Estimated by a model fitted to DFT

We ran ML-HSE06 on a complex of a substitutional Ta impurity at the Mo site and the vanadium interstitial in 2H-MoS2 and found that its binding energy ((Ta_Mo-vanadium_i)⁰ from Ta_Mo⁻¹ + vanadium_i⁺¹, energy cost of separating the pair) is 0.59 eV.

When migration of the P interstitial in 3C-SiC (#216) (singly positive) is calculated with ML-predicted HSE06, the migration barrier is 1.9 eV.

When the As-Ga pair (As_O–Ga_Hf) in ordered Hf0.5Zr0.5O2 (#7) (alloy in an ordered configuration) is calculated with ML-HSE06 (remark: shallow levels aren't counted), the E(+4/+2) - E_VBM is 2.09 eV.

When Pt migration by the interstitial mechanism in InGaAs2 (P-4m2) (ordered zinc-blende, charge 0) is calculated with ML-estimated HSE06, the migration barrier is 0.55 eV.

When the Al-As pair (Al_Hf–As_O) in baddeleyite-type HfO2 is calculated with estimated HSE06 (remark: shallow levels aren't counted), the E(+6/+4) - E_VBM is 0.96 eV.

When the C-C pair (C_N–C_i) in wurtzite AlN is calculated with surrogate HSE06, the binding energy ((C_N-C_i)⁻¹ from C_N⁻¹ + C_i⁰, energy cost of separating the pair) is 1.37 eV.

When vacancy-assisted diffusion of substitutional Ta on Al sites in corundum Al2O3 (#167) (singly negative) is calculated with ML-r²SCAN, the migration barrier is 2.75 eV.

When migration of the Zr interstitial in anatase TiO2 (#141) (doubly positive) is calculated with ML-estimated HSE06, the migration barrier is 1.58 eV.

We ran ML-r²SCAN on Bi migration by the interstitial mechanism in GaP (F-43m) (zinc-blende, charge +3) and found that its migration barrier is 1.55 eV.

We ran ML-HSE06 on the Sb-Mn pair (Sb_Zn–Mn_i) in cubic ZnSe and found that its binding energy ((Sb_Zn-Mn_i)⁰ from Sb_Zn⁰ + Mn_i⁰, energy cost of separating the pair) is 0.94 eV.

When Ge on B's site next to Mg on B's site in h-BN (P63/mmc) is calculated with ML-predicted HSE06 (remark: shallow levels aren't counted), the E(+1/0) - E_VBM is 1.21 eV.

We ran ML-predicted HSE06 on the Nb-P pair (Nb_Zr–P_O) in monoclinic ZrO2 (#14) and found that its binding energy ((Nb_Zr-P_O)⁻² from Nb_Zr⁻¹ + P_O⁻¹, energy cost of separating the pair) is 0.18 eV.